Estimates for ideal, clean interfaces

hexagonal Cd (10-11)/cubic antiperovskite K3OI (100) | ML-estimated r2SCAN+rVV10 (remark: this method failed a lab check: work of separation) | separation work 0.99 J/m²
hexagonal NiAs (10-11)/orthorhombic Pt2Ge3 (100) | ML-estimated r2SCAN+rVV10 | separation work 2.3 J/m²
Fd-3m ZnGa2O4(100) on I-42d MgSiAs2(101) | ML-estimated r2SCAN+rVV10 | separation work 1.75 J/m²
orthorhombic Cu3Sn (100)/tetragonal CoPt (101) | ML-estimated r2SCAN+rVV10 | separation work 3.4 J/m²